# A fitted model's guesses for possibly hypothetical materials (not calculations)

[ML-r2SCAN+rVV10] Be3CdHgSe5 in Cc, no. 9, (310)-oriented surface, from the bulk band edges: IP = 5.87 eV
[ML-r2SCAN] glassy Al25Co52Fe23 (remark: a learned potential made the glass): formation energy per atom = -0.10 eV atom⁻¹